These calculated values have been blurred a little, so none is exact

Within approximate r2SCAN, migration of interstitial zirconium in Ga2O3 (C2/m) (β-phase, charge +4) (remark: In r2SCAN a form with the displaced host atom further from the guest, or the host further rearranged, lies up to 0.2 eV below the lowest compact form) is found to have an energy barrier for diffusion (excluding formation) (along [0 1 0]) of 0.86 eV.
Within approximate r2SCAN, migration of interstitial H in LiTaO3 (R3c) (rhombohedral, charge +1) is found to have a migration energy (along [1 -1 -1]) of 0.61 eV.
O in interstitial configuration in charge state -2 in 4H-SiC was studied in approximate r2SCAN, where its activation energy for migration (within the (0 0 1) plane) equals 2.98 eV.
Within approximate r2SCAN, S in interstitial configuration [0] in cuprite Cu2O (unpaired electrons: 2) is found to have a migration barrier (in all three dimensions) of 0.99 eV.
Within approximate HSE06, vacancy-mediated Sc_Zn (V_Zn partner) carrying total charge -1 in ZnSe (F-43m) (zinc-blende) is found to have a long-range migration barrier (in all three dimensions) of 1.32 eV.
Within approximate r2SCAN, the -2 state of interstitial C in polar orthorhombic HfO2 is found to have a migration barrier (along [0 0 1]) of 0.98 eV.
The +4 state of diffusing Zr interstitials in wurtzite GaN was studied in approximate r2SCAN (remark: In r2SCAN a form with the displaced host atom further from the guest, or the host further rearranged, lies up to 0.2 eV below the lowest compact form), where its diffusion barrier (within the (0 0 1) plane) equals 1.68 eV.
Within approximate HSE06, migration of the vanadium interstitial in wurtzite beryllium oxide (P6<sub>3</sub>mc) (q = +2, unpaired electrons: 3) is found to have a migration barrier in the (0 0 1) plane of 1.96 eV.
Within approximate HSE06, interstitially diffusing As, q = 0 in bulk 2H-MoS2 (unpaired electrons: 1) (remark: r2SCAN's barrier changed by -0.16 eV from the smaller supercell to the larger, so it may not be converged in the cell's size; By r2SCAN's final energies the form with 3 unpaired electrons is 0.04 eV lower, but its own barrier failed a test) is found to have a migration energy (within the (0 0 1) plane) of 0.31 eV.
The 0 state of Zn_i in AlAs (zinc-blende) was studied in approximate r2SCAN, where its migration barrier (in all three dimensions) equals 1.33 eV.
Within approximate r2SCAN, C atom at an interstitial site with charge +4 in GeO2 (rutile) is found to have a rate-limiting migration barrier (along [0 0 1]) of 1.34 eV.
Within approximate r2SCAN, vacancy-mediated tungsten diffusion in TiSi2 (Fddd) (C54, on Ti's site, paired with a vacancy of Ti) (remark: In r2SCAN the search met a form with two or more host atoms on other elements' sites, 1.3 eV under the path's top) is found to have a migration barrier (in all three dimensions) of 5.32 eV.
Ti migration by the interstitial mechanism in WSe2 (P63/mmc) (bulk 2H, charge +1, unpaired electrons: 3) was studied in approximate HSE06, where its energy barrier for diffusion (excluding formation) (within the (0 0 1) plane) equals 0.2 eV.
In substituting Nb and migrating via a Nb vacancy in Nb (Im-3m) (bcc) was studied in approximate r2SCAN, where its activation energy for migration (in all three dimensions) equals 0.61 eV.
The -1 state of P in interstitial configuration in Sc2O3 (Ia-3) (bixbyite) was studied in approximate r2SCAN, where its long-range migration barrier (in all three dimensions) equals 1.37 eV.
Within approximate HSE06, Au(i) with charge -1 in hafnon, HfSiO4 is found to have a migration enthalpy (along [0 0 1]) of 0.95 eV.
Within approximate HSE06, interstitial Na in charge state +1 in CdTe (zinc-blende) is found to have an energy barrier for diffusion (excluding formation) (in all three dimensions) of 0.71 eV.
Sodium migration by the interstitial mechanism in SiGe (F-43m) (ordered zinc-blende, charge +1) was studied in approximate HSE06, where its long-range migration barrier (in all three dimensions) equals 0.73 eV.
Interstitially diffusing Cr [+1] in zinc-blende ZnTe (unpaired electrons: 5) was studied in approximate r2SCAN, where its long-range migration barrier (in all three dimensions) equals 0.07 eV.
The 0 state of O(Si) diffusing via V(Si) in Si (diamond-cubic, unpaired electrons: 2) was studied in approximate r2SCAN (remark: If the spin changes on the way, to 0 unpaired electrons, the barrier in r2SCAN could be as low as 1.97 eV; If the spin changes on the way, to 0 unpaired electrons, the barrier in HSE06 could be as low as 2.16 eV; In r2SCAN, in the smaller cell, this record's own spin lies at only 1.89 eV at the highest saddle of the path with 0 unpaired electrons), where its migration barrier (in all three dimensions) equals 2.04 eV.
Within approximate r2SCAN, the Pd interstitial carrying total charge +2 in Hf0.5Zr0.5O2 in hafnia's polar orthorhombic form, with Hf and Zr in alternate (001) planes is found to have a migration barrier (along [1 0 0]) of 2.37 eV.
Within approximate HSE06, the +3 state of La_int in InGaAs2 (P-4m2) (ordered zinc-blende) is found to have a migration energy (within the (0 0 1) plane) of 0.7 eV.
Within approximate r2SCAN, Hf in interstitial configuration [+4] in rutile TiO2 (remark: In r2SCAN a form with the displaced host atom further from the guest, or the host further rearranged, lies up to 0.6 eV below the lowest compact form) is found to have a kinetic barrier to long-range diffusion (along [0 0 1]) of 1.46 eV.
Within approximate r2SCAN, the +4 state of the interstitial Ti atom in YOF (rhombohedral) (remark: r2SCAN's barrier changed by +0.55 eV from the smaller supercell to the larger, so it may not be converged in the cell's size; In r2SCAN a form with the displaced host atom further from the guest, or the host further rearranged, lies up to 0.8 eV below the lowest compact form; In r2SCAN the search met a form with two or more host atoms on other elements' sites, 3.5 eV under the path's top; The r2SCAN search in 96 sites also met a path whose top is at only about 2.0 eV) is found to have a migration barrier (within the (0 0 1) plane) of 3.09 eV.